Surrogate-model predictions

Task: estimate the ML-r²SCAN+rVV10 result for trigonal Ti₃O(0001) with a trigonal Ta₂N(0001) overlayer.
Answer: work of separation (WoS) 7.18 J m⁻²